Estimates from a network trained on simulations for materials that may not exist:

When the (0 0 1) surface plane of Sc8Sn2SbAu2Se9 [I4/mmm] is calculated with ML-r2SCAN, the surface energy γ is 0.33 J m⁻².

We ran an ML model of the study of adsorption in HSE06 (starting from r²SCAN's structures) on the (0001) surface plane of CsAsTeO6 [P312] and found that its adsorption energy E_ads of CO calculated with the HSE06 hybrid functional is -0.30 eV.

When Ba7Ca2TiSeO20 [P21/c] is calculated with ML-r2SCAN, the predicted energy band gap is 2.91 eV.

We ran ML-r2SCAN on K6Rb3Ta3S4O8 [I4/m] and found that its high-frequency dielectric constant ε∞ (r2SCAN) is 2.89.